A fitted model's guesses (not calculations):

| compound | space group | method | crystallographic density Dx [g cm⁻³] |
|---|---|---|---|
| Rh3Ca2GeSi4 | P-4m2, No. 115 | ML-r2SCAN | 5.6 |